Learned estimates of DFT results for known or invented materials

| formula | symmetry | system | method | remark | result |
|---|---|---|---|---|---|
| Nb5Co3GeB5 | I4/m | - | ML-DFT-r2SCAN | - | plasma frequency 2.23 eV |
| cadmium cobalt boride (CdCoB4) | P-6m2, #187 | (10-10) facet | ML-DFT-r2SCAN | - | surface energy 1.43 J/m2 |
| Pd(001) on HfO2(101) (tetragonal zirconia structure) | - | - | ML-r²SCAN+rVV10 | this method failed a lab check | work of separation 1.35 J/m² |
| lithium dichromate | P-3, #147 | - | ML-r²SCAN+rVV10 | - | hole mass 7.1 m_e |
| Y3Ga2 intermetallic | P4/mbm, #127 | (201) facet | ML-DFT-r2SCAN | - | work function 3.52 eV |
| Ca5Si2O8F2 | P21/c | - | ML-DFT-r2SCAN | - | formation energy -3.49 eV/atom |
| Sc2Pd3Mn intermetallic | P4/mmm, #123 | - | ML-DFT-r2SCAN | - | bulk modulus 123 GPa |
| amorphous SiO2/HfO2 with a mixed-oxide dipole layer (75% In, 25% Sc) | - | - | ML-DFT-r2SCAN | a learned potential made the glass; this method failed a lab check; the HfO2 is largely crystalline | threshold shift -0.135 V |
| CrNb6Ga intermetallic | R-3m, #166 | (01-12) facet | ML-DFT-r2SCAN | - | surface energy 2.36 J/m2 |
| Ba8NiIn2 intermetallic | P1, #1 | - | ML-DFT-r2SCAN | - | plasma frequency 1.03 eV |
| a-Ta2O5-WO3 (molar ratio 86.9:13.1) | - | - | ML-DFT-r2SCAN | a learned potential made the glass | static dielectric constant 19.0 |
| indium strontium oxide (InSrO3) | R-3, #148 | - | ML-r²SCAN+U | - | bulk modulus 107 GPa |